| formula | space group | method | predicted band-gap energy [eV] |
|---|---|---|---|
| Li2TlOsCl8 | No. 2 | ML-hybrid DFT (HSE06) | 1.48 |
| Ta3Ti2TlRh2O15 | No. 11 | ML-hybrid DFT (HSE06) | 2.77 |
| AuIn7Mo12O48 | P1 | ML-hybrid DFT (HSE06) | 2.61 |
| Rb2PdSe2 | No. 71 | ML-hybrid DFT (HSE06) | 1.79 |
| TlBiTi2O6 | No. 160 | ML-G0W0 with spin-orbit coupling | 3.08 |
| C14H8MnN4O2 | C2/c | ML-hybrid DFT (HSE06) | 2.87 |
| Hf2Mn6Al4C7 | No. 8 | ML-hybrid DFT (HSE06) | 0.00 |
| BeSc2GeS6 | No. 14 | ML-hybrid DFT (HSE06) | 2.45 |
| Fr5InTe4 | No. 5 | ML-hybrid DFT (HSE06) | 2.14 |
| CaWO4 | No. 36 | ML-hybrid DFT (HSE06) | 3.80 |
| ordered Ba0.5Sr0.5ZnSO | No. 15 | ML-hybrid DFT (HSE06) | 3.73 |
| Fr4BaCdTe4 | No. 146 | ML-hybrid DFT (HSE06) | 2.38 |
| AlRuTa2O8 | P2 | ML-hybrid DFT (HSE06) | 2.10 |
| C7H14O6 | No. 5 | ML-DD-r²SCANH with spin-orbit coupling | 9.49 |
| K3Zn2Br2I5 | No. 139 | ML-hybrid DFT (HSE06) | 2.92 |
| ordered In0.5Ga0.5Sn | No. 122 | ML-hybrid DFT (HSE06) | 0.00 |